Machine-learning estimates, not calculations

1. baddeleyite-type hafnium oxide, missing O atom complexed with the Mn interstitial (V_O–Mn_i): ML-estimated HSE06 hybrid DFT pairing energy for V_O^• + Mn_i^× ⇌ (V_O-Mn_i)^• (positive if bound) 1.3 eV